- Cd(IO3)2 [P21]: ML-DFT-r2SCAN gap slope with pressure -48 meV/GPa